Machine-learning estimates for possibly hypothetical materials:

ML-r2SCAN+rVV10 run on Na2VSe4 (space group I-42m, No. 121), at a temperature of 300 K finished: median phonon group velocity (heat-carrying modes) = 1.50 km/s